orthorhombic potassium thallium phosphide K3TlP2 in Ibam, Sr atom occupying a K lattice site (SrK) by ML-r²SCAN with HSE06 band edges (remark: further charges may be stable) => ε(0/+) − Ev 1.21 eV
monoclinic Sr2SiS4(10-1) slab in P21/m by ML-r2SCAN => surface energy 0.34 J m-2
W-Ta-Ca glass (17 at.% Ta and 6 at.% Ca, balance W) by ML-r2SCAN (remark: a learned potential made the glass; the modulus is about 15% above a fully relaxed glass's) => E-modulus 167 GPa
C13H11N3O2S in P-1 by ML-r²SCAN+rVV10 => predicted band gap 2.49 eV
cubic barium hafnium oxide Ba4Hf6O19 in I23 by ML-r2SCAN => E_form -3.17 eV per atom
Al5P3S3 in Cm, (111) surface by ML-r²SCAN+rVV10 => valence band maximum below the vacuum level 6.10 eV
orthorhombic Na2SiS3 in Cmc21 by ML-r2SCAN => average linear thermal expansion coefficient at 300 K 22.6 ×10⁻⁶ K⁻¹
amorphous Ta2O5 on GaAs by ML-r²SCAN with hybrid band edges (remark: a learned potential made the glass; this method failed a lab check) => electron barrier from the semiconductor into the insulator 1.13 eV
MgZn4Ga5 in C2/m by ML-r2SCAN => ωp 7.83 eV
BiAlO3/Sr0.5Ca0.5TiO3 on BaHf0.75Ge0.25O3(001) by an ML model of a dielectric-dependent hybrid + spin-orbit coupling (remark: this method failed a lab check) => hole barrier from the first layer into the second layer 0.31 eV
hexagonal Zn7HgTe7Se in P63mc by ML-r²SCAN and r²SCAN+rVV10 => static εr 11.2
orthorhombic Hf-Mn-Ga compound HfMnGa in Amm2 by ML-r2SCAN => ωp 1.70 eV
orthorhombic Sr-Ca-Cu-Ni compound Sr3CaCu4Ni6 in Pmma by ML-r2SCAN => E_form -0.05 eV per atom
orthorhombic Mn3P6S20 in C2221 by ML-r²SCAN+U => effective mass of electrons 5.5 m0
orthorhombic yttrium samarium germanide YSmGe(100) slab in Pnma by ML-r2SCAN => surface energy 1.12 J m-2
orthorhombic LiMnP3O9(101) slab in P212121 by ML-r2SCAN => surface energy 0.70 J m-2
ML PdS2 supported on Tl (10-10) by ML-r²SCAN+rVV10 with HSE06 band edges (remark: this method failed a lab check) => n-type barrier height 0.43 eV
amorphous Pb38Se29Si19Ta14 oxide by ML-r²SCAN+rVV10 (remark: a learned potential made the glass) => ΔE_form -1.89 eV per atom
amorphous Zn64Si21In15 oxide by ML-r²SCAN+rVV10 (remark: a learned potential made the glass) => ΔE_form -1.98 eV per atom
bilayer LiNH3I by ML-r²SCAN+rVV10 (remark: this method failed a lab check) => separation energy per unit area 0.272 J m-2
triclinic In4Sn3O12 (001) on an orthorhombic IrSi (101) substrate, lattice match 2 by ML-r²SCAN+rVV10 (remark: this method failed a lab check) => work of separation per unit area 2.37 J m-2
BaTi0.5Ge0.5O3/LaScO3 on PbSnO3(001) by an ML model of a dielectric-dependent hybrid + spin-orbit coupling (remark: this method failed a lab check) => electron barrier from the first layer into the second layer 2.01 eV
tetragonal rubidium potassium magnesium antimonide RbKMg2Sb2 in P4mm, vacancy on the Sb sublattice (VSb) by ML-DD-RSH-CAM (remark: further charges may be stable) => ε(0/+) − Ev 1.71 eV
CuAu (101) bonded to Hf-ended SrHfO3 (101) by ML-r²SCAN+rVV10 (remark: this method failed a lab check) => interface separation energy 1.19 J m-2
LaInO3/YSc0.5In0.5O3 on BaZrO3(001) by an ML model of a dielectric-dependent hybrid + spin-orbit coupling (remark: this method failed a lab check) => hole barrier from the first layer into the second layer 0.14 eV
a-Ca0.9Sc0.1O1.05/ML MoS2 heterojunction by ML-r²SCAN with hybrid band edges (remark: a learned potential made the glass; this method failed a lab check) => electron barrier from the semiconductor into the insulator 3.13 eV
Li2BeGeO4 in I-4 by ML-r²SCAN+rVV10 => effective mass of electrons 0.54 m0
orthorhombic SrSi2O2N2 in Pbcn, migration of the Sr vacancy, ion charge: 2, path: the easiest by ML-HSE06 on a learned potential's paths => migration barrier Em 1.16 eV
cubic Sc9Ti18HPb6N31 in Pm-3m by ML-PBEsol => bulk resistivity at room temperature 37.7 μΩ·cm
YZn3In3As3S4 in R3m by ML-G0W0@HSE06 with spin-orbit coupling => predicted band gap 0.45 eV
SrLaAlO4 in Cmcm, (110) surface by ML-r2SCAN => valence band maximum below the vacuum level 4.92 eV
orthorhombic lithium calcium aluminum hydride LiCaAl2H9 in Pna21 by ML-r2SCAN => bulk modulus B0 36.0 GPa